Crystal; Symmetry; System; Functional; Remark; Result
a-SiO2 covered by Co3Sr; -; -; ML-DFT (r2SCAN); a learned potential made the glass; unrelaxed work of separation 1.91 J m⁻²
junction between NaTaO3 and LaAlxSc1−xO3 (x = 0.5) on PrScO3(001); -; -; an ML model of a dielectric-dependent hybrid+SOC; this method failed a lab check; valence band offset of NaTaO3 with respect to LaAl0.5Sc0.5O3 0.03 eV
monoclinic GaGd3O6; P2, monoclinic; V(O); ML-DD-RSH-CAM; further charges may be stable; ε(0/+) − E_v 4.85 eV
tetragonal FeCo2(114) surface; I4/mmm, tetragonal; -; ML-DFT (r2SCAN); -; work function 4.45 eV